Rough figures, taken from calculations and perturbed at random.

In the case of Al on Si's site next to Ti on Hf's site in HfSiO4 (I41/amd), the transition level above valence band (0/-1) from approximate HSE is about 0.70 eV.
Density functional theory with approximate r²SCAN puts the transition level above valence band (+3/+2) for N on C's site next to a vacancy of C in 4H-SiC (P63mc) at about 0.75 eV.
Approximate HSE transition level above valence band (+1/0) for the (V_Zn–Hᵢ) defect complex in wurtzite zinc(II) oxide (P6₃mc): about 0.38 eV.
Entry for the (C_Al–Ti_Al) defect complex in α-aluminium oxide (remark: C_Al–Ti_Al(0) has rearranged away from the named sites; C_Al–Ti_Al(-1) has rearranged away from the named sites): approximate HSE transition level above valence band (0/-1) = about 5.0 eV.
Here the transition level above valence band (0/-1) for the (Bi_Si–Cᵢ) defect complex in diamond cubic elemental silicon (Fd3̄m) (remark: the host may rearrange around Bi_Si–C_i(0); the host may rearrange around Bi_Si–C_i(-1)) is given by approximate HSE as about 0.9 eV.
For the (F_O–Si_Zr) defect complex in monoclinic zirconium oxide (P2₁/c), the transition level above valence band (+1/-1) expected from approximate PBE0 is 5.20 eV.
